| formula | space group | case | theory | remark | result |
|---|---|---|---|---|---|
| junction between In0.25Al0.75Sb and InP0.5Sb0.5 on In0.75Al0.25As(110) | - | - | ML-HSE06 + spin-orbit coupling | this method failed a lab check | CBO (InP0.5Sb0.5 relative to In0.25Al0.75Sb) -0.45 eV |
| Al2HgTe3Se | P1 | T = 300 K | ML-r2SCAN+rVV10 | - | phonon thermal conductivity of the isotopically pure crystal 1.72 W/(m·K) |
| Ta2Si (112)–Bi (0001) interface | - | - | ML-r2SCAN+rVV10 | this method failed a lab check | work of separation W_sep 1.59 J m-2 |
| amorphous ZrO2–Al2O3–SnO2–B2O3 (71.7 mol% ZrO2, 10.4 mol% Al2O3, 12.7 mol% SnO2, 5.2 mol% B2O3) | - | - | ML-r2SCAN+rVV10 | a learned potential made the glass | E 135 GPa |
| Si4O8S | C2 | - | ML-HSE06 | - | predicted band gap 4.45 eV |
| RuZn3 on AlN(0001) | - | - | ML-r2SCAN with HSE06 band edges | this method failed a lab check | electron barrier height 2.68 eV |
| La2CoSn2 | C2/m | - | ML-r2SCAN | - | heat of formation -0.62 eV/atom |
| HfNiAu | Cmcm | - | ML-r2SCAN | - | incompressibility 173 GPa |
| Sc2OBr2 | C2/m | - | ML-r2SCAN+rVV10 | - | average electron effective mass 2.9 m_e |
| MoFeCr14 | Im-3m | - | ML-r2SCAN | - | rigidity modulus 116 GPa |
| SrCo2P2 | I4/mmm | - | ML-r2SCAN | without LO-TO splitting | ω_max(Γ) 380 cm^-1 |
| P-62m TaN(10-11) on P63mc BeO(10-10) | - | - | ML-r2SCAN+rVV10 with HSE06 band edges | this method failed a lab check | electron barrier height 4.99 eV |
| Hg25SnSe27 | I4mm | - | ML-r2SCAN+rVV10 | - | rigidity modulus 12.2 GPa |
| MgTe2O5 (110)/Ag2BaGeS4 (110) | - | - | ML-r2SCAN+rVV10 with HSE06 band edges | - | VBO (MgTe2O5 relative to Ag2BaGeS4) -1.29 eV |
| (10-10) InTi3O2 surface | P63/mmc | - | an ML model of the study of adsorption in HSE06+D4 (starting from r2SCAN's structures) | - | ΔE_ads of H (HSE06-D4) -0.58 eV |
| (0 1 1) C2H10CdCl4O2 surface | P21/c | from the bulk band edges | ML-HSE06 | - | VBM depth below vacuum 8.19 eV |
| HfB2 on top of CdSe (0001) | - | - | ML-r2SCAN with HSE06 band edges | this method failed a lab check | electron barrier height -0.45 eV |
| Rh2CuAl2Hf2 | Pmn21 | - | ML-r2SCAN+rVV10 | - | rigidity modulus 61 GPa |
| Y4Ti3GaCu5Au3 | P4/mmm | - | ML-r2SCAN | - | heat of formation -0.40 eV/atom |
| junction between In0.4375Al0.1875Ga0.375As0.25P0.75 and GaAs on GaAs(001) | - | - | ML-HSE06 + spin-orbit coupling | this method failed a lab check | CBO (GaAs relative to In0.4375Al0.1875Ga0.375As0.25P0.75) -0.21 eV |
| Pt (111) on a BaHCl (001) substrate | - | - | ML-r2SCAN+rVV10 with HSE06 band edges | this method failed a lab check | electron barrier height 2.74 eV |
| BiAs3S6 | P21/m | - | ML-HSE06 | - | electronic contribution to the dielectric constant 11.2 |
| amorphous Ta37Mg34As29 oxynitride with 30% N | - | - | an ML model of a learned potential | - | density ρ 5.69 g/cc |
| ZnMg2Li3As3 | I-4m2 | - | ML-r2SCANh | - | heat of formation -0.80 eV/atom |